Estimated by a model fitted to DFT

The first-neighbour pair formed by H at an interstitial site and Re on the Ga sublattice in wurtzite GaN [P63mc] was studied in ML-predicted HSE06, where its equilibrium binding energy at the valence band's top equals -1.44 eV.
Within surrogate HSE06, Ge on Al's site next to interstitial vanadium (V, which isn't a vacancy) in θ-Al2O3 [C2/m] is found to have a binding energy (positive if they attract) (Fermi level at mid-gap) of -0.63 eV.